Estimates for ideal, clean interfaces

1. pyrite-type PdAs2 (111) on a hexagonal Cr2AlC (0001) substrate: ML-r2SCAN+rVV10 work of separation 3.62 J/m²
2. Fm-3m TbAs(100) on Pm-3n Nb3Te(100): ML-r2SCAN+rVV10 work of separation 2.11 J/m²
3. I4/mmm MoSi2(101) on P6/mmm ZrB2(10-11): ML-r2SCAN+rVV10 work of separation 3.16 J/m²
4. hexagonal Mg (0001) on a tetragonal MnIr (112) substrate: ML-r2SCAN+rVV10 work of separation 2.97 J/m²
5. Os (0001) bonded to Si3N4 (0001) (β-silicon nitride structure): ML-r2SCAN+rVV10 (remark: this method failed its lab check) work of separation 2.86 J/m²
6. fcc Pt (100) on an AlB2-type YSi2 (10-10) substrate: ML-r2SCAN+rVV10 work of separation 5.6 J/m²
7. fcc Al (100) on a tetragonal Cu2CdGeSe4 (001) substrate: ML-r2SCAN+rVV10 (remark: this method failed a lab check: work of separation) work of separation 1 J/m²
8. trigonal TiSe2 (0001) on a trigonal InSiTe3 (0001) substrate: ML-r2SCAN+rVV10 (remark: this method failed a lab check: work of separation) work of separation 0.3 J/m²